Rough figures, taken from calculations and perturbed at random

bixbyite Y2O3, Ge replacing an Y atom paired with an O interstitial / approximate HSE06 (remark: Ge_Y–O_i(-1) is lower with its parts further apart) / binding energy evaluated at mid-gap 0.72 eV
monoclinic HfO2, complex of Al at a Hf site and a S atom occupying an O site / approximate HSE06 (remark: a level of Al_Hf–S_O may be missing) / neutral-state association energy 2.41 eV
wurtzite GaN, Be substituting for Ga adjacent to Be at a site normally held by Ga / approximate HSE06 / reaction energy gain for Be_Ga(-1) + Be_Ga(0) → Be_Ga–Be_Ga(-1) 0.36 eV
α-quartz SiO2, nearest-neighbour pair of the P-on-Si substitution and one C atom in place of a host Si atom / approximate HSE06 / binding energy, neutral complex from neutral partners 1.08 eV
alpha-Al2O3 in R-3c, 1NN complex of substitutional Mg on the Al site with the Cl_O substitutional defect / approximate HSE06 / fixed-charge binding energy for Cl_O(+1) + Mg_Al(+1) → Cl_O–Mg_Al(+2) 1.12 eV
monoclinic ZrO2, nearest-neighbor pair of Ge replacing a Zr atom and Al on the Zr site / approximate HSE06 (remark: the host may rearrange around Al_Zr–Ge_Zr(+1)) / complex binding energy, Al_Zr(0) + Ge_Zr(+1) → Al_Zr–Ge_Zr(+1) 0.51 eV
β-Si3N4, C atom occupying a Si site paired with a Ti atom occupying a Si site / approximate HSE06 / binding energy at E_F = the valence band's top 0.55 eV